# Machine-learning estimates for possibly hypothetical materials (not first-principles results)

compound  space group  system  method  E$_{form}$ [eV]
CaZnSnO4  P3m1  neutral O vacancy, O-rich  ML-r2SCAN+U  4.1